{"formula": "AlCuPd₂", "sg": "P4/mmm", "xc": "ML-r2SCAN", "intrinsic resistivity at 300 K [μΩ-cm]": 6}
{"formula": "RuAl(110) coating on rhombohedral oxyfluoride-structured YOF(0001)", "xc": "ML-r2SCAN+rVV10 with HSE06 band edges", "n-type barrier height [eV]": 3.0}